Estimated by a model fitted to DFT

Task: estimate the ML-predicted r²SCAN+rVV10 result for CuAu(101)/TiO2(001) (anatase type) (remark: this method failed a lab check: a work of adhesion's change between two substrates).
Answer: work of separation W_sep 0.87 J/m2